These notes report only estimates from a machine-learned model of what the named methods would give, not calculations or measurements. Some random noise has been added.

Checked the ML-HSE06 binding energy (cost of moving the two defects far apart, all species neutral) for the nearest-neighbour configuration of substitutional O on the As site and one Sc atom in place of a host Ga atom in zinc-blende GaAs and got 1.7 eV.
For the Au_i defect in the first coordination shell of the Br_O substitutional defect in α-Al2O3, the pair dissociation energy (energy needed to split the neutral pair into isolated neutral defects) at the ML-HSE06 level of theory is 3.3 eV.
The ML-r2SCAN functional places the interface segregation energy for an extra Ag atom between lattice sites where Hf5Ge3 (Mn5Si3 type) meets Si(001) (remark: an idealized interface) at -2.48 eV.
Result for Cu at an interstitial site at the junction of RhSi and Si(001) (remark: an idealized interface), ML-r2SCAN level, dopant segregation energy (best interface site relative to the semiconductor interior, negative if the interface is preferred): about -1.9 eV.
Result for substitutional Be sitting between the In film and the SiGe(001) surface (remark: an idealized interface), ML-r2SCAN level, interfacial dopant segregation energy: -0.5 eV.
Question: For an interface between YGe and Si(111) containing interstitial C (remark: an idealized interface), what is the interface segregation energy in ML-r2SCAN? Answer: -2.2 eV.
For one Pt atom in an interstitial position at the boundary between Si(001) and a film of amorphous Al2Mg2O5 (remark: an idealized interface; a learned potential made the glass), the ML-r2SCAN segregation energy (minimum dopant energy over interface sites minus its energy within the semiconductor) is -1.16 eV.
Q: What is the ML-r2SCAN+rVV10 impurity-modified work of separation for the Sn(100)/tugarinovite-type MoO2(-101) boundary decorated with N at 0.42 monolayer coverage (remark: this method has passed no lab check, and failed one on pairs that react)? A: about 0.5 J/m².
Density functional theory with ML-r2SCAN puts the interface segregation energy for Y on SiGe(001) with the vanadium interstitial at the interface (remark: an idealized interface) at about -2.2 eV.
Estimated relaxed film-substrate work of separation for Al-ended aluminium diboride-type AlB2(0001) covered first with 5.7 atoms/nm² of N and then with In(101) (remark: this method has passed no lab check, and failed one on pairs that react) (ML-r2SCAN+rVV10): 0.9 J/m2.
